Machine-learning estimates, not calculations

| compound | method | remark | W_sep [J/m^2] |
|---|---|---|---|
| R-3m HgIn(10-14) on Fm-3m Cu(111) | ML-predicted r2SCAN+rVV10 | - | 1.98 |
| Fddd TiSi2(010) on R-3m Cs2O(0001) | ML-predicted r2SCAN+rVV10 | this method failed a lab check: work of separation | 0.58 |